1. Zr3ScN in Cmcm, Sc and Zr on each other's sites, charge: 0: ML-r²SCAN energy required to interchange two atoms on nearby lattice sites 0.45 eV
2. Fe5 Pt1 V2 in I4/mmm, Pt and Fe on each other's sites, charge: 0: ML-r²SCAN energy required to interchange two atoms on nearby lattice sites 0.04 eV
3. Al1 Os2 Tb2 in Immm, Os and Al on each other's sites, charge: 0: ML-r²SCAN energy required to interchange two atoms on nearby lattice sites 1.57 eV
4. Co1 Mo4 Si1 in P4/mcc, Co and Si on each other's sites, charge: 0: ML-r²SCAN energy required to interchange two atoms on nearby lattice sites 0.38 eV
5. Ge1 Y1 in Pm, Ge and Y on each other's sites, charge: 0: ML-r²SCAN energy required to interchange two atoms on nearby lattice sites 5.34 eV
6. trigonal C2H3AgN4 in No. 143, Ag–C exchange defect, charge: 0: ML-r²SCAN energy required to interchange two atoms on nearby lattice sites 2.87 eV
7. Bi2 O6 Sn3 in R3m, Bi and Sn on each other's sites, charge: 0: ML-r2SCAN+rVV10 energy required to interchange two atoms on nearby lattice sites -0.15 eV
8. Ba1 Fe4 O7 Yb1 in P4$_3$, Fe and Ba on each other's sites, charge: 0: ML-r²SCAN energy required to interchange two atoms on nearby lattice sites 3.86 eV
9. Bi1 Se3 Si1 in P$\bar{3}$1m, Bi and Se on each other's sites, charge: 0: ML-r2SCAN+rVV10 energy required to interchange two atoms on nearby lattice sites 2.52 eV
10. V3AlC4 in P-3m1, Al and V on each other's sites, charge: 0: ML-r²SCAN energy required to interchange two atoms on nearby lattice sites 1.54 eV
11. Mg1 N1 Sr3 in Pm$\bar{3}$m, Mg and Sr on each other's sites, charge: 0: ML-r2SCAN+rVV10 energy required to interchange two atoms on nearby lattice sites 1.61 eV
12. ZnSi2 in Cmce, Zn and Si on each other's sites, charge: 0: ML-r²SCAN energy required to interchange two atoms on nearby lattice sites 0.66 eV
13. LaWGe in Pnma, W and Ge on each other's sites, charge: 0: ML-r²SCAN energy required to interchange two atoms on nearby lattice sites 2.75 eV
14. As1 Te1 V1 in Immm, As and Te on each other's sites, charge: 0: ML-r2SCAN+rVV10 energy required to interchange two atoms on nearby lattice sites 0.59 eV
15. Ba7 Ca1 O88 Ta32 in P312, Ta and Ba on each other's sites, charge: 0: ML-r²SCAN energy required to interchange two atoms on nearby lattice sites 5.09 eV
16. Ca1 La2 O4 in Fd$\bar{3}$m, La and Ca on each other's sites, charge: 0: ML-r²SCAN energy required to interchange two atoms on nearby lattice sites 0.29 eV
17. In1 Mo1 Zr6 in R$\bar{3}$, In and Mo on each other's sites, charge: 0: ML-r²SCAN energy required to interchange two atoms on nearby lattice sites 0.21 eV
18. A-site-ordered perovskite CaPd$_3$V$_4$O$_{12}$, Ca and V on each other's sites, charge: 0: ML-r²SCAN energy required to interchange two atoms on nearby lattice sites 2.67 eV
19. As2 Ga4 Sn1 Te1 in I$\bar{4}$2m, As and Ga on each other's sites, charge: 0: ML-r2SCAN+rVV10 energy required to interchange two atoms on nearby lattice sites 2.68 eV
20. Dy2 Ni1 Pd2 in P4/mbm, Ni and Pd on each other's sites, charge: 0: ML-r²SCAN energy required to interchange two atoms on nearby lattice sites 0.31 eV
21. Zr3Pb in I-4, Pb and Zr on each other's sites, charge: 0: ML-r²SCAN energy required to interchange two atoms on nearby lattice sites 1.51 eV
22. ZnIn2O4 in Fd-3m, In and Zn on each other's sites, charge: 0: ML-r²SCAN energy required to interchange two atoms on nearby lattice sites 0.34 eV
23. Al2 Ni1 O1 Zr3 in Fd$\bar{3}$m, Al and Ni on each other's sites, charge: 0: ML-r²SCAN energy required to interchange two atoms on nearby lattice sites 1.31 eV
24. Pa2CuAu3 in P6/mmm, Pa and Au on each other's sites, charge: 0: ML-r²SCAN energy required to interchange two atoms on nearby lattice sites 1.97 eV